ML estimates for possibly hypothetical materials (not simulated directly)

We ran ML-r²SCAN with HSE06's shift on melt-quenched amorphous SiBZrOx (Si:B:Zr = 73:16:11) (remark: a learned potential made the glass; this method failed a lab check) and found that its predicted optical band gap Eg from the Tauc plot is 6.24 eV. We ran ML-r²SCAN+rVV10 with HSE06 band edges on Cu3Au(111) on BaF2(111) (fluorite structure) and found that its n-type barrier height is 3.69 eV.